In place of calculations or measurements, all entries below give a machine-learned model's estimate of what the named method would yield. Some random noise has been added.

We consider the Bi(0001)/MnP-structured NiSi(210) junction incorporating a sheet density of 2.9e14 N atoms per cm² (remark: not checked against measurements), for which the ML-predicted r2SCAN relaxed film-substrate work of separation is about 0.7 J m-2.
In the case of the Nb₅Si₃/Ge(001) interface with Mg at a site normally held by Ge (remark: an idealized interface), the interface segregation energy from ML-predicted r2SCAN is -2.14 eV.
The ML-predicted r2SCAN value of the segregation energy for N on the Si sublattice at the Si(001) face beneath a layer of V₃Ir (relaxed from COD 1523683) (remark: an idealized interface) is -2.0 eV.
For B on Ga's site next to F on Sb's site in zinc-blende GaSb (F-43m), we find the ML-predicted HSE06 pair binding energy for neutral pair from neutral constituents (energy released on pairing) to be 0.4 eV.
For the segregation energy (negative when the best interface site is more stable than a site inside the semiconductor) of one Te atom in place of a host Ge atom in the interfacial region of NiSi₂ (fluorite type)/Ge(001) (remark: an idealized interface), ML-predicted r2SCAN yields -2.2 eV.
For reference, the ML-predicted HSE06 E_b (isolated defects minus complex) for neutral defects for an interstitial Ta atom complexed with Ag incorporated on the Ge sublattice in zinc blende SiGe (alloy in an ordered configuration) is 1.76 eV.
Our ML-predicted r2SCAN+rVV10 estimate of the relaxed separation work (lower of the values for leaving the impurity on the film or on the substrate) for In(101) on TaN-ended ε-Fe2N-structured Ta₂N(1̄21̄1) with a sheet density of 7.8e14 B atoms per cm² where the two meet (remark: this method has passed no lab check, and failed one on pairs that react) is about 1.7 J m-2.
[ML-predicted HSE06] The complex binding energy for neutral defects (> 0 is attractive) for the Ti–Co complex (Ti_i–Co_Ti) in rutile titanium dioxide is 3.5 eV.
Method: ML-predicted HSE06; property: Eb (neutral defects, positive if bound); structure: the Cr–Ti complex (Cr_Sn–Tiᵢ) in rutile tin(IV) oxide (P4₂/mnm, No. 136); value: about 3.5 eV.
For the minimum segregation energy (interface minus semiconductor interior, at the most favourable site) of the Cr_i defect at the plane of contact between CoSi₂ and Si(110) (remark: an idealized interface), ML-predicted r2SCAN yields -3.02 eV.
